Formula	Symmetry	Method	Result
orthorhombic CuNi₂Se₄	#65	ML-r²SCAN	longitudinal wave speed c_L 4.30 km s⁻¹
monoclinic CsLi₂Be₆(BO₃)₅	#5	ML-r²SCAN	amorphous limit of the lattice thermal conductivity 1.83 W/(m·K)
tetragonal Fe₂Mn₃P₆O₂₄Ir	#85	ML-HSE06	estimated SOC-corrected band gap 1.65 eV
monoclinic ScRe₉Ru₅₀	#6	ML-r²SCAN	modulus of elasticity 507 GPa